Surrogate-model predictions.

At the ML-r2SCAN meta-GGA level, a monoclinic Nb<sub>2</sub>In<sub>2</sub>Te<sub>3</sub>Se<sub>3</sub>(011) slab (Pc) (from the bulk band edges) shows an ionization energy of 4.97 eV.